Surrogate-model predictions

Task: estimate the ML-r²SCAN+rVV10 result for the Tc (0001) [P63/mmc]/BaHBr (001) [P4/nmm] interface (remark: this method failed a lab check: work of separation).
Answer: work of separation 0.59 J/m²